| Compound | Space group | Method | Density of states at the Fermi level with spin-orbit coupling [per eV per atom] |
|---|---|---|---|
| Pt5Sn2 | P4/mmm | ML-r²SCAN | 0.184 |
| Y8IrGa2 | C2/m | ML-r²SCAN | 0.68 |
| PdAgTe4 | P2/m | ML-r2SCAN+rVV10 | 0.506 |
| Y2Al2Au | Pnma | ML-r²SCAN | 0.579 |
| Sc2Ti2NAl2 | I4/mmm | ML-r²SCAN | 0.628 |
| Mn4Cr3Co2Sb3S18 | I4/mmm | ML-r2SCAN+rVV10 | 0.177 |
| Nb5Cr4Ir | P4/mmm | ML-r²SCAN | 0.65 |
| Mg2Ni2In | P4/mbm | ML-r²SCAN | 0.481 |
| NiRu4Ir5 | P4/mmm | ML-r²SCAN | 0.94 |
| Ba3Sr2Ir | C2/c | ML-r²SCAN | 0.74 |
| GeCu3Te8 | R-3m | ML-r2SCAN+rVV10 | 0.504 |
| La4NiTe3 | Cmmm | ML-r2SCAN+rVV10 | 0.582 |